- MgMoO3 in Pm-3m, (211) face: ML-r2SCAN surface formation energy 0.82 J m-2
- Y2Cu2HfS5 in C2/m: ML-r2SCAN electron effective mass 0.60 m_0
- GaN with an Al0.9P0.1O1.5 overlayer: ML-r2SCAN with hybrid band edges (remark: a learned potential made the glass; this method failed a lab check) conduction band discontinuity (barrier for electrons) 2.96 eV
- a-Ge–Te–Se–S (32 at.% Ge, 51 at.% Te, 13 at.% Se and 4 at.% S): ML-r2SCAN (remark: a learned potential made the glass) static dielectric constant 20.7
- 1L WS2/Ti2CCl2 interface: ML-r2SCAN+rVV10 with HSE06 band edges (remark: this method failed a lab check) Schottky barrier Φn 0.94 eV
- NiRh8 in C2/m: ML-r2SCAN formation enthalpy 0.04 eV atom⁻¹
- YCu8In3 in R3m: ML-PBEsol estimated bandgap 0.00 eV
- In0.1875Al0.125Ga0.6875As0.6875P0.3125/Al0.3125Ga0.6875As0.9375Sb0.0625 interface, coherently strained to (001)-oriented GaAs: ML-HSE06 + spin-orbit coupling (remark: this method failed a lab check) ΔEv (In0.1875Al0.125Ga0.6875As0.6875P0.3125 relative to Al0.3125Ga0.6875As0.9375Sb0.0625) -0.12 eV
- AuSbS2 in C2/c: ML-r2SCAN+rVV10 compression modulus 20.0 GPa
- SrMnMo2O8 in I-4m2: ML-r2SCAN+U hole effective mass 8.8 m_0
- Ag2HfS2Se in C2/m, hafnium-on-silver antisite: ML-r2SCAN with HSE06 band edges (remark: further charges may be stable) charge-state transition level (+/0) referenced to the VBM 1.55 eV
- amorphous Zr78N10Al12: ML-r2SCAN (remark: a learned potential made the glass) energy of formation -0.36 eV atom⁻¹